# Properties predicted by machine learning for materials that may not exist

a L10 MnPt (110)/c-BN (111)B stack, fit 3 was studied in ML-r2SCAN+rVV10 (remark: this method failed a lab check), where its work of separation equals 2.72 J/m².

a cubic ThN (111)/trigonal MgAl₂C₂ (0001) stack was studied in ML-r2SCAN+rVV10 (remark: this method failed a lab check), where its work of separation equals 1.86 J/m².

Within ML-r2SCAN+rVV10, a cubic ScPd₃ (110)/orthorhombic CaH₂ (011) stack (remark: this method failed a lab check) is found to have a work of separation of 2.11 J/m².

Within ML-r2SCAN+rVV10, a monoclinic Cu₂SiSe₃ (010)/cubic BP (110) stack (remark: this method failed a lab check) is found to have a work of separation of 1.31 J/m².

Within ML-r2SCAN+rVV10, a monoclinic TiS₃ (001)/cubic Rb₂O (110) stack (remark: this method failed a lab check) is found to have a work of separation of 0.61 J/m².

Within ML-r2SCAN+rVV10, a trigonal La₂O₃ (0001)/hexagonal GaS (0001) stack (remark: this method failed a lab check) is found to have a work of separation of 0.33 J/m².

Within ML-r2SCAN+rVV10, a monoclinic Ga₂Se₃ (010)/fergusonite NdNbO₄ (010) stack (remark: this method failed a lab check) is found to have a work of separation of 0.67 J/m².

Within ML-r2SCAN+rVV10, a rhombohedral TiNb₃O₆ (10-11)/zircon-type NbBO₄ (110) stack (remark: this method failed a lab check) is found to have a work of separation of 1.28 J/m².

Within ML-r2SCAN+rVV10, a tetragonal Nb₃Si₂ (100)/rhombohedral CuAlO₂ (01-12) stack (remark: this method failed a lab check) is found to have a work of separation of 1.74 J/m².

Within ML-r2SCAN+rVV10, a M'-GdTaO₄ (001)/rock-salt NaH (100) stack (remark: this method failed a lab check) is found to have a work of separation of 0.69 J/m².

Within ML-r2SCAN+rVV10, P63/mmc Nb4AlC3(0001) on P4/mbm V3B2(110), fit 4 (remark: this method failed a lab check) is found to have a work of separation of 5.24 J/m².

Within ML-r2SCAN+rVV10, a hexagonal WC (10-11)/orthorhombic PtGe₂ (101) stack (remark: this method failed a lab check) is found to have a work of separation of 3.32 J/m².

Within ML-r2SCAN+rVV10, a cubic Ir (111)/cubic Fe₄N (110) stack (remark: this method failed a lab check) is found to have a work of separation of 4.63 J/m².

Within ML-r2SCAN+rVV10, a tetragonal SrAu₂O₄ (110)/fcc Cu (111) stack, fit 2 (remark: this method failed a lab check) is found to have a work of separation of 2.56 J/m².

Within ML-r2SCAN+rVV10, P-6m2 NbN(10-10) on F-43m ZnTe(100), fit 2 (remark: this method failed a lab check) is found to have a work of separation of 0.56 J/m².

Within ML-r2SCAN+rVV10, Fm-3m KBr(100) on F-43m ScPdSb(110) (remark: this method failed a lab check) is found to have a work of separation of 0.52 J/m².